Surrogate-model predictions for materials that may not exist

ML-r2SCAN+rVV10 run on CoAl(110) on Sc2Si2O7(110) (thortveitite structure) (remark: this method failed a lab check) finished: work of separation = 0.91 J/m²
an ML model of a learned potential run on amorphous In0.45Si0.41Y0.14O1.71 finished: density = 3.99 g/cm³
ML-r²SCAN run on HfO2/crystalline Zr3IrN4 interface (remark: a learned potential made the glass; this method failed a lab check) finished: effective work function = 3.89 eV
ML-r2SCAN+rVV10 run on C15H10Se2O in P-1 finished: electron effective mass = 4.2 m_e
ML-HSE run on C4H3AgN2O in P21/c finished: static dielectric constant = 5.31
ML-r2SCAN+U run on bismuth iron garnet (Bi3Fe5O12), (110)-oriented surface finished: surface energy = 1.01 J/m2
ML-r2SCAN+rVV10 run on Zn(0001)/WSSe monolayer (S side down) contact finished: unrelaxed work of separation = 0.45 J/m²
ML-r2SCAN with HSE06 band edges run on LaC2 on O-terminated diamond(001) (remark: this method failed a lab check) finished: electron barrier = 3.58 eV
ML-r2SCAN+rVV10 run on TiAl(101)/fluorite-type PbF2(111) interface (remark: this method failed a lab check) finished: work of separation = 1.32 J/m²
ML-r²SCAN run on AgSn2AsTe4 in I-4, (121) surface finished: surface energy = 0.18 J/m2
ML-r²SCAN run on LiRhZnSi (lithium rhodium zinc silicide) in F-43m, Li–Rh antisite pair, charge: 0 finished: energy to exchange two nearby atoms = 0.33 eV
ML-r2SCAN+rVV10 run on Tl2W3Te7I6 in P31m finished: hole mass = 1.21 m_e
an ML model of a learned potential run on amorphous Si0.18As0.32Sb0.22S0.28 finished: density = 3.76 g/cm³
ML-r2SCAN+rVV10 run on NiV9O15 (nickel vanadium oxide) in Ama2 finished: plasma frequency = 0.57 eV
ML-r2SCAN+rVV10 run on ZrTe2/PbI2 monolayer contact finished: unrelaxed work of separation = 0.20 J/m²
ML-HSE run on CrTi4Te8 (chromium titanium telluride) in C2/m finished: predicted band gap = 0.00 eV
ML-r²SCAN run on Cu in I4/mmm, dilute Sc dopant finished: heat of solution from its element = -0.08 eV
ML-r2SCAN+rVV10 run on amorphous Al0.24Ga0.23Te0.42Se0.11 (remark: a learned potential made the glass) finished: Young's modulus = 37.2 GPa
ML-r²SCAN run on Y2BiScS6 (yttrium bismuth scandium sulfide) in Ibca finished: formation energy = -1.85 eV/atom
ML-r²SCAN run on Y3PdIn3 in C2/m finished: plasma frequency = 2.66 eV
ML-r2SCAN+rVV10 run on Na2MnSnSe4 (sodium manganese tin selenide) in I-42m finished: predicted band gap = 1.47 eV
ML-rev-vdW-DF2 run on Pt6NbPdSe (platinum niobium palladium selenide) in P4/nmm finished: formation energy = -0.37 eV/atom
ML-r2SCAN with HSE06 band edges run on HfSn on ZnTe(001) (remark: this method failed a lab check) finished: electron barrier = 1.08 eV
ML-r²SCAN run on intermetallic V2Co3Al in Cmmm finished: shear modulus = 110 GPa